Estimates, from a fitted model

# ML-estimated bandgap [eV]
Sr0.98Ba0.02CaSiO4 is 6.8
In0.75Al0.25Ag1.75Sb5.75Se11 is 1.0
Na1.25Rb0.75CaV4O12 (P4/nbm, no. 125) is 2.9
CsBi2Br7 is 2.6
Ag3BiSeI4 is 1.6
SiAs1.99Br0.01 is 1.0
Cu2ZnI4 is 3.2
W0.95Pb0.05S2 is 1.9